{"formula": "Ga5IrPd", "sg": "P4/mmm, no. 123", "xc": "ML-r2SCAN meta-GGA", "second-order elastic constant C44 [GPa]": 37.2}
{"formula": "BiCa4AsO", "sg": "I4mm, no. 107", "xc": "ML-r2SCAN meta-GGA", "second-order elastic constant C44 [GPa]": 34.8}
{"formula": "GaRu5Ti2B2", "sg": "P-3, no. 147", "xc": "ML-r2SCAN meta-GGA", "second-order elastic constant C44 [GPa]": 130.0}
{"formula": "LaScO3", "sg": "R-3, no. 148", "xc": "ML-r2SCAN meta-GGA", "second-order elastic constant C44 [GPa]": 54.6}